ML-r2SCAN gives the (103) surface of Al3Fe8B4Rh (I4mm) a r2SCAN-calculated sulfur adsorption energy ΔE_S of -2.4 eV.

an ML model of a learned potential predicts that Se-As-S glass (21 at.% As and 14 at.% S, balance Se) has a density (d) of 3.9 g/cc.